tetragonal Ta2TiSb (space group P4_2/mmc, tetragonal)
functional: ML-r²SCAN
elastic constant (C11): 295 GPa

monoclinic Ba3BiIr2Ni9 (space group C2/c, monoclinic)
functional: ML-r²SCAN
elastic constant (C11): 143 GPa

tetragonal TiBe2Pd9 (space group P4/mmm, tetragonal)
functional: ML-r²SCAN
elastic constant (C11): 232 GPa

Y2Cu4AlGe3 (space group P-4m2)
functional: ML-r²SCAN
elastic constant (C11): 188 GPa

CaY2Rh9 (space group R-3m)
functional: ML-r²SCAN
elastic constant (C11): 253 GPa

rhombohedral Cr3Re2C4 (space group R3m, rhombohedral)
functional: ML-r²SCAN
elastic constant (C11): 613 GPa

orthorhombic RuIr3Ga4 (space group Pmmm, orthorhombic)
functional: ML-r²SCAN
elastic constant (C11): 386 GPa

tetragonal Sc4NbRh5 (space group P4/mmm, tetragonal)
functional: ML-r²SCAN
elastic constant (C11): 214 GPa

tetragonal MnIr4AuAl2 (space group P4/mmm, tetragonal)
functional: ML-r²SCAN
elastic constant (C11): 392 GPa

tetragonal Sr4Ge3IrO12 (space group P4/m, tetragonal)
functional: ML-r2SCAN+U
elastic constant (C11): 264 GPa

hexagonal Mg3RhIr2Cr3 (space group P-62m, hexagonal)
functional: ML-r²SCAN
elastic constant (C11): 230 GPa

orthorhombic Ca2BiPd2 (space group Immm, orthorhombic)
functional: ML-r²SCAN
elastic constant (C11): 116 GPa

orthorhombic Y3Zr2Zn3 (space group Immm, orthorhombic)
functional: ML-r²SCAN
elastic constant (C11): 109 GPa

tetragonal Mg6CrPdRh5Au3 (space group P4mm, tetragonal)
functional: ML-r²SCAN
elastic constant (C11): 195 GPa

monoclinic Sr2PdAuAs2 (space group P2_1/c, monoclinic)
functional: ML-r²SCAN
elastic constant (C11): 119 GPa

rhombohedral La4Ni3Ga (space group R-3m, rhombohedral)
functional: ML-r²SCAN
elastic constant (C11): 80 GPa